Estimates from a network trained on simulations for possibly hypothetical materials (not simulated directly).

With ML-HSE, we obtain for Fe(NH3)2Br2 (C2/m) a predicted band gap Eg of 3.74 eV.
Calculations on Ag4ZrTe4 (I-42m) with ML-HSE yield a predicted band gap Eg of 2.06 eV.
With ML-GW (G0W0@r2SCAN), we obtain for AgInTeS (I212121) a predicted band gap Eg of 1.11 eV.
With ML-HSE, we obtain for TiNb5(PO4)6 (P1, no. 1) a predicted band gap Eg of 1.29 eV.
Calculations on Sr4Te3S (P6_3cm, no. 185) with ML-HSE yield a predicted band gap Eg of 2.58 eV.
With ML-HSE, we obtain for ZnCu2BS4 (I-42m, no. 121) a predicted band gap Eg of 0.00 eV.
Calculations on CoPd6Au (C2/m) with ML-HSE yield a predicted band gap Eg of 0.00 eV.
With ML-HSE, we obtain for Cs2CuCl5 (I4mm, no. 107) a predicted band gap Eg of 1.23 eV.
Calculations on IrI2Br (C2/m, no. 12) with ML-HSE yield a predicted band gap Eg of 2.26 eV.
With ML-HSE, we obtain for C9H12Ni2O3 (P-1, no. 2) a predicted band gap Eg of 3.67 eV.
With ML-HSE, we obtain for EuZn(SO4)2 (P-4n2, no. 118) a predicted band gap Eg of 2.98 eV.
With ML-HSE, we obtain for NaTlBe2F6 (C2/c) a predicted band gap Eg of 6.57 eV.
Calculations on CaB2S4 (P2_1/c, no. 14) with ML-DD-RSH-CAM with spin-orbit coupling yield a predicted band gap Eg of 4.43 eV.
Calculations on LiSmVO4 (Cmcm, no. 63) with ML-HSE (remark: 4f levels left out) yield a predicted band gap Eg of 2.72 eV.
Calculations on C9H9ClO3 (P2_1, no. 4) with ML-HSE yield a predicted band gap Eg of 4.36 eV.
With ML-HSE, we obtain for MgAlGeF (P4/nmm, no. 129) a predicted band gap Eg of 0.06 eV.